Estimates, from a fitted model

# ML-estimated formation enthalpy [eV/atom]; ML-estimated modulus of elasticity [gigapascals]
FeNbO2: -2.0 190
Ba0.86Cd0.14Te: -1.8 43.8
V4SiSe8: -0.8 82
Li2La: -0.02 20.9
Sr6HoN5: -0.9 81
CsCl3: -1.2 11.1
ZnPt2Cu: -0.39 192
La3.92Ce0.08Sb3: -1.2 79